Approximate values: calculated results with some random noise added.

Evaluating the binding energy of the complex (neutral defects, positive = bound) for the Nb–vacancy complex (Nb_W–V_W) in 2H-tungsten diselenide with approximate HSE06 gives 0.7 eV.
Checked the approximate r2SCAN+rVV10 work of separation for Nb₄AlC₃(0001) grown on MnSe(100) (remark: this method failed a lab check: work of separation) and got about 2.5 J/m².
Here the segregation free energy at grain boundaries (ΔF_seg) for Cu in Au at 400 K is given by approximate r2SCAN as about -0.08 eV.
Note on the Al–Si complex (Al_Y–Si_Y) in bixbyite yttrium oxide: binding energy of the complex (neutral defects, positive = bound) with approximate HSE06 is 0.53 eV.
With exchange and correlation described by approximate HSE06+SOC, the ΔE_v (Al₀.₆₈₇₅Ga₀.₃₁₂₅Sb relative to In₀.₅Ga₀.₅As₀.₂₅P₀.₃₁₂₅Sb₀.₄₃₇₅) for an Al₀.₆₈₇₅Ga₀.₃₁₂₅Sb/In₀.₅Ga₀.₅As₀.₂₅P₀.₃₁₂₅Sb₀.₄₃₇₅ heterostructure, pseudomorphic on InAs(001) is 0.12 eV.
This section concerns the Sr–vacancy complex (Sr_La–V_La) in rhombohedral perovskite lanthanum aluminate (remark: Sr_La–v_La(-2) has rearranged away from the named sites; the host may rearrange around Sr_La–v_La(-2)), whose ε(2-/3-) − E_v in approximate PBE0 is 1.45 eV.
Within the approximate r2SCAN approximation, the highest saddle-point energy for solute jumps for In migration by the vacancy mechanism in Sc2O3 (Ia-3, bixbyite, on Sc's site, paired with a vacancy of Sc, charge -3) takes the value 2.18 eV.
When an AlAs/Ge heterostructure, pseudomorphic on GaAs(110) (remark: this method failed a lab check: barrier for electrons) is treated with approximate HSE06+SOC, the ΔE_c (Ge relative to AlAs) is about 0.21 eV.
The value we adopt for the approximate HSE06 migration energy barrier along the [1 0 0] direction of vacancy-assisted diffusion of substitutional La on Ti sites in anatase titanium dioxide (net charge -5) is about 1.94 eV.
In the case of Ga diffusing interstitially in monoclinic zirconia (triply positive), the E_m in the (1 0 0) plane from approximate HSE06 is 1.7 eV.
We consider indium incorporated on the silicon site surrounded by 1 Ti, 2 Ge and 2 Si (plane 1, site 2) in sample 2 of Si₀.₅Ge₀.₅ contacted with amorphous Ti₀.₃₃(Si,Ge)0.67, for which the approximate HSE06 (VASP, unrelaxed, k points: 2) E_seg relative to the bulk is -0.6 eV.
Modelling a-Ti₀.₅₀Ge₀.₅₀/Ge interface model 1 with B_Ge in plane 2 (site 2, 4 Ge in the first shell) with approximate r2SCAN (Ansatz, unrelaxed, k points: 2), one finds that the E_seg relative to the bulk is about 0.39 eV.
